Approximate values: calculated results with some random noise added.

When ThOS(001) on InSb(110) is treated with approximate r²SCAN+rVV10, the work of separation is about 0.3 J/m².
Our approximate r²SCAN+rVV10 with HSE06 band edges estimate of the hole barrier from the lower sheet into the upper for InOBr on InSe (remark: this method failed a lab check: barrier for holes) is 1.83 eV.
Approximate r2SCAN puts the migration barrier (in all three dimensions) for Zn migration by the vacancy mechanism in Ir (Fm-3m, fcc, on Ir's site, paired with a vacancy of Ir) at 2.72 eV.
Within approximate PBE0, the transition level above valence band (+2/0) for F on O's site next to interstitial H in monoclinic HfO2 (P21/c) comes to 4.22 eV.
Result for the La_{Hf}–S_{O} pair in monoclinic hafnium oxide (P21/c, No. 14) (remark: the host may rearrange around La_Hf–S_O(+3); a level of La_Hf–S_O may be missing), approximate r2SCAN level, metastable transition level above valence band (+3/+2): about 1.04 eV.
We consider Mo-vacancy-assisted migration of Mo-site Pd in bcc molybdenum, for which the approximate r2SCAN solute-vacancy binding energy (positive if they attract) is 0.48 eV.
The segregation energy (from the interior of Ge) obtained with approximate HSE06 for substitutional C on Ge or Si sites at the Si0.5Ge0.5/Ge(001) interface (1.55×10¹⁴ per cm²) (remark: the alloy is an ordered stand-in) is about -0.17 eV.
The approximate r2SCAN binding energy (positive if they attract) (La_Hf(+1) + H_i(+1) → La_Hf–H_i(+2)) for the La_{Hf}–H_{i} pair in ordered Hf0.5Zr0.5O2 (Pc, No. 7, an ordered alloy) (remark: the host may rearrange around La_Hf–H_i(+2); the host may rearrange around La_Hf(+1)) is 0.0 eV.
Approximate HSE06 puts the segregation energy (from the interior of In0.5Ga0.5P) for N substituting for As or P at the In0.5Ga0.5P/GaAs(001) interface (1.56×10¹⁴ per cm²) at about -0.1 eV.
If you need the transition level above valence band (0/-2) for the Al_{Si}–H_{i} pair in beta-silicon nitride, approximate PBE0 gives 3.79 eV.
Note on the N_{O}–N_{O} pair in rhombohedral perovskite lanthanum aluminate: transition level below conduction band (0/-2) with approximate HSE06 is about 3.34 eV.
The value we adopt for the approximate HSE06 binding energy (positive if they attract) (between neutral defects) of the Ti_{Si}–V_{Si} pair in 4H-silicon carbide (P63mc, No. 186) (remark: Ti_Si–v_Si(0) can rearrange into a lower defect; Ti_Si–v_Si can rearrange into a lower defect; v_Si can rearrange into a lower defect) is 0.0 eV.
When the Ti_{Al}–Zn_{Al} pair in wurtzite aluminum nitride (P63mc, No. 186) is treated with approximate PBE0, the binding energy (positive if they attract) (Ti_Al(+1) + Zn_Al(0) → Ti_Al–Zn_Al(+1)) is about -0.10 eV.
In the case of P substituting for Ge in an amorphous Ti0.50(Si,Ge)0.50 contact film on Si0.5Ge0.5 (sample 10, site 11, 6 Ti and 2 Si neighbors), the shift of the electron barrier from approximate r²SCAN (VASP, relaxed) is 0.04 eV.
